Estimates, from a fitted model

Columns: ML-estimated elastic constant C11 [GPa]; ML-estimated melting point T_m [K]; ML-estimated enthalpy of formation ΔH_f [eV per atom]; ML-estimated bulk modulus [GPa]; ML-estimated rigidity [gigapascals]
Zr₂Ho₂S₇ 130 1800 -2.05 80 41
C₂Cl₄I₉Lu₄Nd₃ 58 1200 -1.65 26 13
Y₃Ni₁₀Fe₃B₂ 220 1500 -0.40 160 66
Cr₀.₀₃Cu₀.₉₇ 170 1300 0.03 140 49
Ni₇Ir 280 1700 -0.01 210 90
Al₀.₉₄₉₂Ni₀.₇₈₅₃Pt₀.₀₈₇₃Ti₀.₁₇₈₂ 230 1600 -0.66 160 75
PrIrGe 170 1900 -0.90 130 38
Cr₂CsTl₃O₈ 80 1200 -1.60 41 19